Estimated by a model fitted to DFT

I4/mmm In(110) on Pnma FeB(110) was studied in surrogate r2SCAN+rVV10, where its interfacial work of separation equals 1.7 J/m2.

P63/mmc Ta4AlC3(0001) on Pnma BaCO3(100) was studied in surrogate r2SCAN+rVV10 (remark: this method failed a lab check: work of separation), where its interfacial work of separation equals 1.24 J/m2.